Estimates, from a fitted model

compound | ML-estimated bandgap [electron volts]
Er3Al4.8Mn0.2O12: 4.3
Mn0.6Zn0.4Te5: 0.62
Tl2.95Cu0.05SbSe3: 1.2
CsGd0.9Sm0.1S2: 3.6
Pb0.8Sn0.2Se0.94Te0.06: 0.08
P4H19Cs19Zn7N4Se19: 2.6
GeTe7Ga4: 1.1
LiMg0.8Ba0.2VO4 (Cmcm, #63): 3.4
K0.05Rb0.95NdS2 (R-3m, #166): 3.6
Al4ZnSb4S: 1.4
NaInTi3Se8: 0.56
MgY2O4: 5.9
Hf0.9Ti0.1O2: 4.1
KAg5(PS4)2: 2.6
CsInSi2Se6: 2.4
Na2AgGaP2: 1.3
Cs0.85Na0.15O2: 2.0
Ag3Al3S8Si: 3.2
KTi2BiSe0.85O5.15: 1.9
LiSc0.1In0.9O2: 4.2
Na3Ge10As11: 1.6
Co0.06Ni0.94O1.9: 1.0
In0.8Ga0.2P (P6_3mc, #186): 1.6
SmB0.85Ga0.15Sb2O8: 3.5